Surrogate-model predictions

[ML-estimated HSE06] diamond, 1NN complex of an extra Co atom between lattice sites with N at a site normally held by C (remark: shallow levels aren't counted): +2/+1 thermodynamic level (from VBM) = 1.04 eV
[ML-predicted HSE06] wurtzite GaN (P63mc), nearest-neighbor pair of a Sc atom occupying a Ga site and substitutional Ba on the Ga sublattice (remark: shallow levels aren't counted): +1/0 level relative to the VBM = 0.64 eV
[estimated HSE06] baddeleyite-type HfO2, Mg atom occupying a Hf site next to a Na_i interstitial: reaction energy gain for Mg_Hf(-2) + Na_i(+1) → Mg_Hf–Na_i(-1) = 1.23 eV
[ML-HSE06] SiC, mobile interstitial Co, q = +1, 4H: long-range migration barrier = 2.27 eV
[surrogate HSE06] beta-Ga2O3 (C2/m), Al on Ga's site next to Re on Ga's site (remark: shallow levels aren't counted): position of the +1/0 level above the VBM = 3.61 eV
[surrogate HSE06] rock-salt MgO, yttrium at a magnesium site beside titanium substituting for magnesium: binding energy of the +2 complex = -0.36 eV
[ML-predicted HSE06] h-BN, first-neighbour pair formed by In at a site normally held by B and F at a site normally held by N (remark: shallow levels aren't counted): transition level above valence band (+2/+1) = 1.8 eV
[ML-predicted HSE06] germanium, Cl interstitial next to a vacant Ge site (remark: shallow levels aren't counted): energy of the -1/-2 transition below the conduction band bottom = 0.19 eV
[ML-HSE06] hafnon, HfSiO4, Sn-on-Si substitution directly beside Te at a site normally held by O (remark: shallow levels aren't counted): ε(+1/0) − E_V = 2.04 eV
[ML-estimated r2SCAN] ZnTe, Cr_int(+3), zinc-blende: migration enthalpy = 1.06 eV
[surrogate HSE06] α-quartz GeO2, Be-on-Ge substitution paired with one Nb atom in place of a host Ge atom at nearest-neighbour distance: binding energy (Fermi level at mid-gap) = 1.96 eV
[ML-predicted HSE06] antiferrodistortive SrTiO3, single Lu atom replacing Ti next to one Ta atom in place of a host Sr atom (remark: shallow levels aren't counted): +1/0 ionization level above the VBM = 3.12 eV
[ML-HSE] cubic O₃Sc₂ (Ia-3, #206), C at an interstitial site complexed with vanadium at an interstitial site: complex binding energy ((Cᵢ-vanadiumᵢ)³⁺ from Cᵢ⁺ + vanadiumᵢ²⁺, isolated defects minus complex) = 0.37 eV
[surrogate HSE06] monoclinic ZrO2, H_i defect with an extra C atom between lattice sites as its nearest neighbour: binding energy (positive if they attract) (Fermi level at the host's own trapped hole's level) = -0.32 eV
[ML-r2SCAN] TaN, Mn_N–V_N pair, WC-type: migration barrier = 4.8 eV
[ML-HSE06] 2H-WSe₂, interstitial vanadium neighboring rhenium replacing tungsten (remark: shallow levels aren't counted): transition level above valence band (+3/+2) = 0.17 eV
[ML-estimated HSE06] wurtzite AlN, Mn substituting for Al next to a Ni_Al substitution: binding energy (positive if they attract) (Mn_Al(0) + Ni_Al(0) → Mn_Al–Ni_Al(0)) = 0.59 eV
[ML-estimated HSE06] alpha-Al2O3 (R-3c), Fe on Al's site next to interstitial Cu: stabilization energy of the pair in Fe_Al(-1) + Cu_i(-1) → Fe_Al–Cu_i(-2) = 1.18 eV
[surrogate HSE06] zinc-blende GaP, Nb_Ga-Cr_i pair: stabilization energy of the pair in Nb_Ga(-1) + Cr_i(0) → Nb_Ga–Cr_i(-1) = 0.84 eV
[ML-predicted HSE06] wurtzite ZnO, interstitial B in charge state +1: energy barrier for diffusion (excluding formation) = 1.16 eV
[ML-predicted HSE06] silicon, nearest-neighbour configuration of an interstitial C atom and one Co atom in an interstitial position (remark: shallow levels aren't counted): (+1/0) level measured from the valence band maximum = 0.53 eV
[estimated HSE06] c-In2O3, Be at a site normally held by In adjacent to Nb at a site normally held by In (remark: shallow levels aren't counted): ε(+2/+1) above the valence band maximum = 0.49 eV
[estimated r2SCAN] ZnSe (F-43m), S migration by the interstitial mechanism, zinc-blende, charge 0: migration barrier = 0.66 eV
[estimated HSE06] zircon-type ZrSiO4, Lu-on-Zr substitution and the Li-on-Zr substitution on neighbouring sites (remark: shallow levels aren't counted): 0/-1 charge-state transition energy above the VBM = 0.8 eV